ML estimates for real and hypothetical materials (not first-principles results):

formula  symmetry  system  theory  E_form [eV]
Ti2IrO6  P4_2/mnm, tetragonal  V_O^0 defect, O-rich  ML-DFT (r2SCAN)  3.50
Ag2GaCoTe4  I-4, tetragonal  V_Co^0 defect, Co-rich  ML-r2SCAN+rVV10  0.82
Ti6V2Ir3Rh  I-4m2, tetragonal  v_V^0 defect, V-rich  ML-DFT (r2SCAN)  2.08
Ba7RhO8  Fm-3m, cubic  V_O^0 defect, O-rich  ML-r2SCAN+rVV10  4.40
Na2ZnO2  P2_1/c, monoclinic  V_O^0 defect, O-rich  ML-DFT (r2SCAN)  4.37
Pd5CuZn2  Pbam, orthorhombic  V_Cu^0 defect, Cu-rich  ML-DFT (r2SCAN)  1.34
Zn2As2O7  C2/c, monoclinic  V_O^0 defect, O-rich  ML-DFT (r2SCAN)  1.91
BaZnSe2  R-3m, rhombohedral  V_Se^0 defect, Se-rich  ML-r2SCAN+rVV10  2.97
AgLi2SbTe4  I-42m, tetragonal  V_Te^0 defect, Te-rich  ML-r2SCAN+rVV10  0.94
BaWGa  P-62m, hexagonal  V_Ga^0 defect, Ga-rich  ML-DFT (r2SCAN)  1.73
TlLa5Se8  I-4, tetragonal  V_Se^0 defect, Se-rich  ML-r2SCAN+rVV10  3.81
LaCeO2Se  P3m1, trigonal  V_O^0 defect, O-rich  ML-hybrid DFT (HSE06)  6.26
ScPd4P2  P4_2/mnm, tetragonal  V_Pd^0 defect, Pd-rich  ML-DFT (r2SCAN)  1.12
Ba2Sc2O5  Ima2, orthorhombic  V_O^0 defect, O-rich  ML-DFT (r2SCAN)  6.19
Fe5Ni2  Immm, orthorhombic  V_Fe^0 defect, Fe-rich  ML-DFT (r2SCAN)  1.55
CaLa5  C2/m, monoclinic  V_Ca^0 defect, Ca-rich  ML-DFT (r2SCAN)  1.31
Pb3Ti3O10  Imm2, orthorhombic  V_O^0 defect, O-rich  ML-DFT (r2SCAN)  1.01
pseudolyonsite (Cu3(VO4)2)  -  v_V^0 defect, V-rich  ML-DFT (r2SCAN)  11.40
Rb2TlInTeSe6  Cm, monoclinic  V_Se^0 defect, Se-rich  ML-r2SCAN+rVV10  0.78
La2SiN3  Cmce, orthorhombic  V_N^0 defect, N-rich  ML-DFT (r2SCAN)  3.39
Zr5Sn6  P-3m1, trigonal  V_Sn^0 defect, Sn-rich  ML-r2SCAN+rVV10  1.29
VCo2Pd3  Cmmm, orthorhombic  v_V^0 defect, V-rich  ML-DFT (r2SCAN)  1.91
UCu4Nb8  I4/mmm  neutral Nb vacancy, Nb-rich  ML-DFT (r2SCAN)  2.19
Rb2PdO2  Immm, orthorhombic  V_O^0 defect, O-rich  ML-DFT (r2SCAN)  3.28